Machine-learning estimates, not calculations

| Crystal | Method | Remark | Work of separation [J/m²] |
|---|---|---|---|
| ditantalum silicide (112) (I4/mcm) on top of silver(110) (Fm-3m) | estimated r2SCAN+rVV10 | - | 2.59 |
| Sr-ended strontium zirconate (010)/CuAu(101) interface | estimated r2SCAN+rVV10 | this method failed a lab check: a work of adhesion's change between two substrates | 0.93 |